Neither calculated nor measured, every value below is a machine-learned model's estimate of what the named method would find. Some random noise has been added.

For a system consisting of the Ce(001)/C40-type TaSi2(10-11) junction incorporating 9.0e14 O atoms per square centimetre (remark: not checked against measurements), the ML-predicted DFT (r2SCAN) relaxed separation work is 1.0 J/m2.
The ML-predicted r2SCAN+rVV10 number for the interfacial work of separation of Ag(111) in contact with TiSi2(111) (C49 type) across an interface containing 11.7 atoms/nm² of O (remark: this method has passed no lab check, and failed one on pairs that react) is about 0.95 J/m2.
Estimated binding energy E_b for neutral defects (positive = bound) for a defect pair of an interstitial Cu atom and Au at a substitutional site (Cuᵢ–Au_Si) in elemental silicon (ML-predicted hybrid DFT (HSE06)): 1.30 eV.
For the Li(110)/TaN-terminated ε-Fe2N-type Ta2N(-12-11) stack with Si at an areal density of 9.8 nm^-2 between the layers (remark: not checked against measurements), we find the ML-predicted DFT (r2SCAN) relaxed work of separation to be 2.10 J/m2.
The ML-predicted hybrid DFT (HSE06) result for the binding energy of the complex (positive means attraction) for neutral defects of a N atom occupying an O lattice site next to Ti at an interstitial site in magnesia is 5.2 eV.
For Au(001) in contact with β-YF3-type YF3(111) across an interface containing Cl at an areal density of 11.8 nm^-2 (remark: this method failed a lab check: a work of adhesion's change between two substrates), the separation energy per unit area (after relaxation, impurity kept on the side that minimizes the energy) expected from ML-predicted r2SCAN+rVV10 is 0.6 J/m2.
Based on ML-predicted r2SCAN+rVV10, the relaxed work of separation (impurity left on the energetically preferred surface) for Na(110)/TaN(001) (rock salt type) with B at a coverage of 0.56 ML between film and substrate (remark: this method has passed no lab check, and failed one on pairs that react) is estimated at about 1.3 J/m2.
Method: ML-predicted hybrid DFT (HSE06); property: pairwise binding energy; structure: the Li_Mo substitutional defect directly beside the Au adatom in single-layer MoS2 (remark: all defects neutral); value: 1.7 eV.
Evaluating the interface segregation energy (lowest-energy interface site minus semiconductor bulk site) for Cr at an interstitial site at the interface of Nb3Rh (relaxed from COD 1538197) on Si(001) (remark: an idealized interface) with ML-predicted DFT (r2SCAN) gives -1.6 eV.
